At the ML-r2SCAN+rVV10 level, C2/c Ta2O5(110) on Pnma SrSnO3(001) shows an interface dipole potential of 0.19 eV.